Machine-learning estimates, not calculations

1. 3C-SiC, Co interstitial [0]: ML-r2SCAN energy barrier for diffusion (excluding formation) 1.92 eV